formula, theory, remark, WF_eff [eV]
largely disordered OsW gate on a-Al2O3, ML-r2SCAN, a learned potential made the glass; this method failed a lab check, 4.50